Properties predicted by machine learning for materials that may not exist (not simulated directly)

At the ML-r²SCAN level, monoclinic Rb2Lu2V2Se4O21 (No. 8) (for T = 300 K) shows a kL (no isotope scattering) of 0.7 W m-1 K-1.
At the ML-r²SCAN level, beta-cadmium monouranate (for T = 300 K) shows a kL (no isotope scattering) of 9 W m-1 K-1.